Surrogate-model predictions

Within ML-estimated HSE06, the Fᵢ–As_Hf pair in monoclinic hafnia is found to have a pairing energy for As_Hf (q = -3) + Fᵢ (q = -1) ⇌ (As_Hf-Fᵢ) (q = -4) (energy cost of separating the pair) of -0.21 eV.